Machine-learning estimates, not calculations

## RbTbS2 (10-14) (R-3m) grown on MgRh2O4 (110) (Fd-3m)
ML-predicted r2SCAN+rVV10 results
interfacial work of separation: 1.64 J m⁻²